compound  space group  functional  optical permittivity ε_opt
orthorhombic CrLuO₃  -  ML-r2SCAN+U and HSE06  4.63
Mn2YSbO6  P21/c  ML-HSE06  3.92